Machine-learning estimates, not calculations

[ML-estimated r2SCAN+rVV10] IrO2 (110) grown on Bi2Te3 (0001) (remark: this method failed a lab check: work of separation): work of separation = 0.8 J/m²